Predictions of a model fitted to DFT for known or invented materials (not simulated directly)

Compound  Functional  Remark  Work of separation [J/m²]
B3 AlSb (110) grown on hexagonal HfB2 (0001)  ML-r2SCAN+rVV10  this method failed a lab check  2.74
Cmce Ga(001) on Fm-3m Ca(111)  ML-r2SCAN+rVV10  this method failed a lab check  1.91
I4/mmm SrGa4(103) on P-3m1 HfTe2(0001)  ML-r2SCAN+rVV10  this method failed a lab check  0.56
hexagonal Ti (10-11) grown on rhombohedral MgTiO3 (0001)  ML-r2SCAN+rVV10  this method failed a lab check  2.57
cubic AlP (110) grown on trigonal CaMg2Bi2 (0001)  ML-r2SCAN+rVV10  this method failed a lab check  0.73
P-3m1 Ge2Sb2Te5(0001) on R-3m Sb2Te2Se(0001)  ML-r2SCAN+rVV10  this method failed a lab check  0.32
Fm-3m Co2FeAl(110) on Fddd Ag2SeO4(011)  ML-r2SCAN+rVV10  this method failed a lab check  2.19
Fm-3m Ir(111) on Fm-3m PmPo(100)  ML-r2SCAN+rVV10  this method failed a lab check  2.79
Pmc21 InGaN2(100) [wurtzite (11-20)] on Ibam Ba2ZnSb2(011)  ML-r2SCAN+rVV10  this method failed a lab check  1.17
cubic Co2MnSi (111) grown on tetragonal SrS2 (112)  ML-r2SCAN+rVV10  this method failed a lab check  2.47
P42/mnm GeO2(100) on Fm-3m LiCl(100)  ML-r2SCAN+rVV10  this method failed a lab check  0.32
Fm-3m Au(100) on F-43m GaSb(110)  ML-r2SCAN+rVV10  this method failed a lab check  1.46
tetragonal Ga2AsP (100) [zincblende (110)] grown on orthorhombic MgGeN2 (010)  ML-r2SCAN+rVV10  this method failed a lab check  1.39
rutile-type IrO2 (110) grown on cubic GaP (100)  ML-r2SCAN+rVV10  this method failed a lab check  2.36
α-CaF2 (110) grown on monoclinic ZnAs2 (100)  ML-r2SCAN+rVV10  this method failed a lab check  0.42
orthorhombic FeP2 (010) grown on cubic InAs (111)A  ML-r2SCAN+rVV10  this method failed a lab check  1.27
cubic RuSi (100) grown on antifluorite K2S (111), fit 4  ML-r2SCAN+rVV10  this method failed a lab check  0.86
P41212 Ti5Si4(001) on P42/nmc ZrO2(001), fit 2  ML-r2SCAN+rVV10  this method failed a lab check  2.07
cubic MgS (100) grown on trigonal SiO2 (10-10)  ML-r2SCAN+rVV10  this method failed a lab check  1.86
monoclinic Pd5B2 (100) grown on cubic BaNbO3 (100), fit 3  ML-r2SCAN+rVV10  this method failed a lab check  2.09
I4/mmm Hf3Te2(001) on Pm-3n Nb3Pt(100)  ML-r2SCAN+rVV10  this method failed a lab check  1.58
hexagonal CuS (0001) grown on tetragonal ZnCN2 (110)  ML-r2SCAN+rVV10  this method failed a lab check  0.58
P-6m2 TaN(10-10) on Fd-3m Ge(100), fit 4  ML-r2SCAN+rVV10  this method failed a lab check  1.17
bct In (110) grown on monoclinic TaAs2 (20-1), fit 2  ML-r2SCAN+rVV10  this method failed a lab check  1.41
hexagonal YCu5 (0001) grown on cubic Ir (111)  ML-r2SCAN+rVV10  this method failed a lab check  4.52
trigonal BaMg2P2 (10-11) grown on cubic SrSe (100), fit 2  ML-r2SCAN+rVV10  this method failed a lab check  0.61
TaN (10-10) (P-6m2) grown on Nb3Se (111) (Pm-3n)  ML-r2SCAN+rVV10  this method failed a lab check  3.24
orthorhombic Y3TaO7 (010) grown on orthorhombic AlInN2 (010) [wurtzite (10-10)]  ML-r2SCAN+rVV10  this method failed a lab check  1.58
orthorhombic Gd3GaO6 (110) grown on cubic YMg (110), fit 4  ML-r2SCAN+rVV10  this method failed a lab check  1.88
trigonal SiO2 (10-10) grown on tetragonal PbTiO3 (100)  ML-r2SCAN+rVV10  this method failed a lab check  2.82
Im-3m Na(100) on Fm-3m PbTe(110), fit 2  ML-r2SCAN+rVV10  this method failed a lab check  0.75
cubic MgS (100) grown on cubic NaBr (100), fit 2  ML-r2SCAN+rVV10  this method failed a lab check  0.30